ML estimates for real and hypothetical materials (not first-principles results)

Calculations on monoclinic C9H24Ga2N2 in P2/c, #13 with ML-r2SCAN+rVV10 yield a θD (from mean phonon frequency) of 2153 K.